Estimates, from a fitted model

For each compound: ML-estimated electron effective mass m_e* [m_e]; ML-estimated melting temperature [K]; ML-estimated electronic dielectric constant; ML-estimated highest Raman-active frequency [wavenumbers]
chalcopyrite magnesium germanium arsenide: 0.098, 1100, 9.6, 314
C₀.₉₇N₀.₀₃ [P6₃/mmc]: 0.69, 1500, 6.2, 1735
Yb₂SCs₂F₁₀ [Cmce]: 21.0, 940, 2.16, 669
Pb0.5Ge0.5Se: 0.222, 920, 12.8, 211
Y2ZnS4: 0.433, 1800, 5.3, 359
HgSb₂Te₄: 0.116, 730, 32.9, 155
V₂Mo₂Pb₇Br₄O₁₆: 3.99, 1100, 5.0, 968
Sr₂Mg₂As₂O: 0.288, 1700, 7.0, 413
K₃Nb₅O₁₄: 0.95, 1600, 4.10, 939
antimony monoiodide: 0.221, 590, 10.6, 152
La₂HgSe₄: 0.275, 1500, 7.9, 212
Zn2Ge: 0.140, 790, 17.8, 188
MoCl: 1.35, 870, 7.1, 336
Fe2Se3: 1.07, 1000, 11.4, 276